Estimated by a model fitted to DFT

| Crystal | Space group | System | Method | Migration barrier [eV] |
|---|---|---|---|---|
| diamond-cubic C | - | C-vacancy-assisted migration of C-site Mo, q = -2 | ML-HSE06 | 7.99 |
| CdTe | - | Te-vacancy-assisted migration of Te-site Br, q = +1 | estimated r²SCAN | 1.57 |
| CoSi2 | Fm-3m | Nb migration by the vacancy mechanism, fluorite-type, on Si's site, paired with a vacancy of Si | ML-estimated r²SCAN | 2.14 |
| MgO | - | interstitial Br (Br_i) diffusion, q = +3 | ML-predicted r²SCAN | 2.15 |
| rhombohedral AlLaO3 | - | interstitial Sn (Sn_i) diffusion, q = 0 | ML-estimated r²SCAN | 1.02 |
| hexagonal BN | - | interstitial Al (Al_i) diffusion, q = 0 | ML-estimated r²SCAN | 0.48 |
| bixbyite Sc2O3 | - | interstitial Ge (Ge_i) diffusion, q = +4 | ML-predicted r²SCAN | 2.07 |
| GaP | - | interstitial Ge (Ge_i) diffusion, q = -2 | estimated r²SCAN | 1 |